Approximate values from a learned model for materials that may not exist.

Formula  Method  Remark  n-SBH [eV]
RhGa/AlGaN2(10-10)  ML-r2SCAN with HSE06 band edges  this method failed a lab check  1.97